# A fitted model's guesses for possibly hypothetical materials (not simulated directly)

formula & symmetry & case & functional & remark & result \\
\hline
melt-quenched amorphous (Al2O3)0.74(Ga2O3)0.26 & - & - & ML-r²SCAN+rVV10 & a learned potential made the glass & Young's modulus (Y) 150 GPa \\
rhombohedral Sn6Ag2Al intermetallic & R3m & - & ML-r²SCAN & - & plasma frequency 5.33 eV \\
Li(110) on Al-ended LiAlO2(101) (γ-LiAlO2 structure) & - & - & ML-r²SCAN+rVV10 with HSE06 band edges & - & ΦBn 1.81 eV \\
Fe3Rh3WO12 & Ima2 & O migration by the vacancy mechanism, charge: -2, path: the easiest & ML-HSE06 on a learned potential's paths & - & migration barrier 1.09 eV \\
monoclinic Cu2Al2SeS3 & C2 & Al-site Ag (Ag_Al), in the growth that favours it most & ML-r²SCAN with HSE06 band edges & further charges may be stable & midgap formation energy 0.70 eV \\
orthorhombic V6PdGe (vanadium palladium germanide) & Pmma & neutral missing Ge atom (Va_Ge), Ge-rich & ML-r²SCAN & - & defect formation energy 3.89 eV \\
CaZnP2 & P21/m & - & ML-HSE & - & ε∞ 9.5 \\
Fm-3m NbN(100) on Fd-3m Si(100) & - & - & ML-r²SCAN+rVV10 with HSE06 band edges & this method failed a lab check & ΦBn 0.83 eV \\